Surrogate-model predictions for materials that may not exist.

ML-DFT-r2SCAN gives BiThPaO6 [Imm2] a CBM effective mass of 7.7 mₑ.

ML-r²SCAN+rVV10 predicts that CsScTe2 [P-3m1] has a CBM effective mass of 0.62 mₑ.

ML-DFT-r2SCAN gives Cs2LiLuF6 [Fm-3m] a CBM effective mass of 0.49 mₑ.

ML-DFT-r2SCAN gives CsSb4F13 [I-4] a CBM effective mass of 2.17 mₑ.